Calculated results with some random noise added

{"compound": "monoclinic HfO2", "system": "N on O's site", "method": "approximate HSE06", "remark": "N_O(+5) may not be converged", "+5/+4 ionization level above the VBM [eV]": 0.61}
{"compound": "silicon", "system": "B on Si's site next to In on Si's site", "method": "approximate HSE06", "binding energy of the -2 complex [eV]": -0.2}